Neural-network predictions for materials that may not exist (not first-principles results).

1. melt-quenched amorphous Si0.2Te0.34S0.46: ML-r2SCAN+D3 (remark: a learned potential made the glass) ΔEf -0.3 eV/atom
2. melt-quenched amorphous Sc0.47Si0.4Y0.13O1.7: ML-r2SCAN (remark: a learned potential made the glass) ΔEf -3.4 eV/atom
3. melt-quenched amorphous Ge0.05Si0.06As0.46S0.43: ML-r2SCAN+D3 (remark: a learned potential made the glass) ΔEf -0.1 eV/atom
4. amorphous Si64Mg36 oxynitride with 32% N: ML-r2SCAN (remark: a learned potential made the glass) ΔEf -2.3 eV/atom
5. amorphous Si22Te78: ML-r2SCAN+D3 (remark: a learned potential made the glass) ΔEf 0.1 eV/atom
6. melt-quenched amorphous silicon scandium lanthanum aluminum oxynitride (Sc/(Si+Sc+La+Al) = 0.38, La/(Si+Sc+La+Al) = 0.08, Al/(Si+Sc+La+Al) = 0.06, N/(N+O) = 0.31): ML-r2SCAN (remark: a learned potential made the glass) ΔEf -2.7 eV/atom
7. melt-quenched amorphous silicon lanthanum yttrium oxynitride (La/(Si+La+Y) = 0.15, Y/(Si+La+Y) = 0.06, N/(N+O) = 0.33): ML-r2SCAN (remark: a learned potential made the glass) ΔEf -2.4 eV/atom
8. melt-quenched amorphous silicon strontium titanium oxynitride (Sr/(Si+Sr+Ti) = 0.35, Ti/(Si+Sr+Ti) = 0.21, N/(N+O) = 0.37): ML-r2SCAN (remark: a learned potential made the glass) ΔEf -2.4 eV/atom
9. melt-quenched amorphous Ta0.35Si0.34Al0.31O2.02: ML-r2SCAN (remark: a learned potential made the glass) ΔEf -3.0 eV/atom
10. amorphous Al70Ta16Si14 oxide: ML-r2SCAN (remark: a learned potential made the glass) ΔEf -3.1 eV/atom
11. melt-quenched amorphous Si0.08As0.55S0.37: ML-r2SCAN+D3 (remark: a learned potential made the glass) ΔEf -0.1 eV/atom
12. melt-quenched amorphous Si0.07Sb0.13Te0.11Se0.69: ML-r2SCAN+D3 (remark: a learned potential made the glass) ΔEf -0.1 eV/atom
13. melt-quenched amorphous As0.33Te0.67: ML-r2SCAN+D3 (remark: a learned potential made the glass) ΔEf 0.1 eV/atom
14. melt-quenched amorphous Ge0.16Sb0.15Te0.56S0.13: ML-r2SCAN+D3 (remark: a learned potential made the glass) ΔEf 0.0 eV/atom
15. melt-quenched amorphous Ge0.12B0.12Te0.5Se0.26: ML-r2SCAN+D3 (remark: a learned potential made the glass) ΔEf -0.1 eV/atom
16. melt-quenched amorphous Sr0.51Al0.34Si0.15O1.32: ML-r2SCAN (remark: a learned potential made the glass) ΔEf -3.2 eV/atom
17. melt-quenched amorphous silicon tantalum aluminum oxynitride (Ta/(Si+Ta+Al) = 0.23, Al/(Si+Ta+Al) = 0.11, N/(N+O) = 0.19): ML-r2SCAN (remark: a learned potential made the glass) ΔEf -2.5 eV/atom
18. melt-quenched amorphous Ge0.33Sb0.32Te0.35: ML-r2SCAN+D3 (remark: a learned potential made the glass) ΔEf 0.1 eV/atom
19. amorphous As45Sc32Y19Ti4 oxide: ML-r2SCAN (remark: a learned potential made the glass) ΔEf -2.8 eV/atom
20. melt-quenched amorphous Ta0.44Al0.4Si0.16O2.02: ML-r2SCAN (remark: a learned potential made the glass) ΔEf -3.0 eV/atom
21. melt-quenched amorphous silicon tantalum aluminum oxynitride (Ta/(Si+Ta+Al) = 0.29, Al/(Si+Ta+Al) = 0.12, N/(N+O) = 0.27): ML-r2SCAN (remark: a learned potential made the glass) ΔEf -2.3 eV/atom
22. melt-quenched amorphous silicon tantalum oxynitride (Ta/(Si+Ta) = 0.15, N/(N+O) = 0.11): ML-r2SCAN (remark: a learned potential made the glass) ΔEf -2.7 eV/atom
23. melt-quenched amorphous Ge0.2Se0.71S0.09: ML-r2SCAN+D3 (remark: a learned potential made the glass) ΔEf -0.1 eV/atom
24. melt-quenched amorphous magnesium silicon oxynitride (Si/(Mg+Si) = 0.26, N/(N+O) = 0.22): ML-r2SCAN (remark: a learned potential made the glass) ΔEf -2.4 eV/atom